Formula, Space group, Case, Functional, Remark, Result
GeO2, "P4_2/mnm, no. 136", Co-for-O substitution, ML-r2SCAN with HSE06 band edges, further charges may be stable, (0/-) level relative to the valence band maximum 3.21 eV
rhombohedral Al4C3(0001) covered by tetragonal BaWO4(001), -, -, ML-r2SCAN+rVV10, this method failed a lab check, work per unit area to separate the interface into two free surfaces 0.68 J m-2
"β-Al0.25In0.25Ga1.5O3/β-(AlxGa1−x)2O3 (x = 0.25) interface, pseudomorphic on β-Al0.75Ga1.25O3(001)", -, -, an ML model of a dielectric-dependent hybrid with spin–orbit coupling, this method failed a lab check, ΔEc (β-Al0.5Ga1.5O3 relative to β-Al0.25In0.25Ga1.5O3) 0.45 eV
Ba8Co7O21 (barium cobalt oxide), "Cc, no. 9", -, ML-r2SCAN+U, without LO-TO splitting, maximum zone-center phonon frequency (no LO-TO splitting) 709 cm⁻¹
tetragonal Si3Ge(112) [diamond structure (110)] with a cubic Ir(100) overlayer, -, -, ML-r2SCAN+rVV10 with HSE06 band edges, this method failed a lab check, φBn 0.47 eV
a-Ta0.6Mg0.4O1.9 deposited on GaN, -, -, ML-r2SCAN with hybrid band edges, a learned potential made the glass; this method failed a lab check, ΔEc (Ta0.6Mg0.4O1.9 relative to GaN) 1.67 eV
RbSr4GeSe4, "P-4, no. 81", -, ML-r2SCANh, -, estimated energy gap 1.56 eV
Rb2CeNp2S6, P1, -, ML-HSE06 hybrid DFT, -, estimated energy gap 1.57 eV
MgBi6V4O20, P-1, -, ML-r2SCAN meta-GGA, -, bulk modulus 56 GPa
Ti2SnO6 (titanium tin oxide), "P-31m, no. 162", (0001) facet, ML-r2SCAN+U+rVV10, -, surface energy γ 1.29 J m-2
NaLi2AcAs2 (sodium lithium actinium arsenide), "P-3m1, no. 164", (0001) facet, ML-r2SCAN meta-GGA, -, ionization potential (IP) 2.67 eV
Sr8Cr7O28(SeO4), "P1, no. 1", -, ML-r2SCAN meta-GGA, -, estimated energy gap 3.10 eV
RuAl(110) contact to single-layer WS2, -, -, ML-r2SCAN+rVV10, -, ideal work of separation (unrelaxed) 1.36 J m-2
intermetallic Pd4Au4Sn, "I4/mmm, no. 139", -, ML-HSE06 hybrid DFT, -, estimated energy gap 0.00 eV
La2Dy3Ge4 (lanthanum dysprosium germanide), "P2_1/c, no. 14", -, ML-DFT (PBEsol), -, bulk modulus 72 GPa
InH2I, Pmmn, -, ML-r2SCAN+rVV10, -, electron effective mass m* 0.37 m₀